Surrogate-model predictions

{"compound": "wurtzite GaN", "system": "O_N-Zr_Ga pair", "method": "ML-predicted HSE06", "charge-neutral pair binding energy [eV]": -0.15}
{"compound": "diamond cubic Si", "space_group": "Fd-3m", "system": "Ag on Si's site next to interstitial Si", "method": "ML-HSE06", "binding energy of the 0 complex [eV]": 3.09}
{"compound": "ferroelectric orthorhombic HfO2", "system": "vanadium at an interstitial site complexed with silicon on the hafnium site", "method": "estimated hybrid DFT (HSE06)", "pair binding energy (Si_Hf^{×} + vanadium_i^{••} → (Si_Hf–vanadium_i)^{••}, energy released on pairing) [eV]": 1.27}
{"compound": "monoclinic Ga2O3", "system": "C interstitial immediately neighbouring the Fe_Ga substitutional defect", "method": "ML-estimated HSE06", "pair binding energy at total charge -1 [eV]": 0.53}
{"compound": "α-quartz SiO2", "space_group": "P3221", "system": "B-on-Si substitution immediately neighbouring a single Si vacancy", "method": "ML-estimated HSE06", "complex binding energy with E_F at the conduction band's bottom [eV]": -2.08}
{"compound": "wurtzite AlN", "system": "first-neighbour pair formed by Ag on the Al sublattice and Ca at a site normally held by Al", "method": "ML-estimated HSE06", "reaction energy gain for Ag_Al(0) + Ca_Al(+1) → Ag_Al–Ca_Al(+1) [eV]": 0.59}
{"compound": "4H-SiC", "system": "nearest-neighbor pair of gallium at a carbon site and an arsenic atom occupying a silicon site", "method": "ML-estimated HSE06", "defect-pair binding energy for As_Si(+1) + Ga_C(0) → As_Si–Ga_C(+1) [eV]": 0.62}
{"compound": "bixbyite In2O3", "system": "O vacancy and the Hf-on-In substitution side by side", "method": "ML-HSE06", "binding energy of the +1 complex [eV]": -0.56}
{"compound": "C", "space_group": "Fd-3m", "system": "nearest-neighbor pair of a copper interstitial and arsenic replacing a carbon atom", "method": "estimated HSE06", "pair binding energy at total charge 0 [eV]": 2.1}
{"compound": "B4 ZnO", "system": "Sc occupying one Zn site with Li substituting for Zn as its nearest neighbour", "method": "ML-estimated HSE06", "neutral binding energy [eV]": 2.99}
{"compound": "monoclinic ZrO2", "system": "complex of Mo on the Zr site and Mo at a Zr site", "method": "estimated HSE06", "neutral complex dissociation energy [eV]": 0.19}
{"compound": "alpha-Al2O3", "space_group": "R-3c", "system": "S at an O site next to a Zn atom occupying an Al site", "method": "surrogate HSE06", "binding energy (positive if they attract) (S_O(+2) + Zn_Al(-1) → S_O–Zn_Al(+1)) [eV]": 1.58}
{"compound": "wurtzite BeO", "system": "substitutional Cd on the Be sublattice next to S substituting for O", "method": "ML-predicted HSE06", "binding energy of the neutral pair [eV]": 0.42}
{"compound": "cubic Sc2O3", "system": "nearest-neighbor pair of an extra, interstitial Be atom and a V_Sc vacancy", "method": "ML-HSE06", "pair binding energy at total charge +3 [eV]": 0.82}
{"compound": "quartz-type GeO2", "system": "carbon replacing an oxygen atom next to zinc at a germanium site", "method": "ML-estimated HSE06", "binding energy with pair and constituents neutral [eV]": 4.33}
{"compound": "diamond-cubic Ge", "system": "N on Ge's site next to interstitial F", "method": "ML-HSE06", "E_B (neutral) [eV]": 1.43}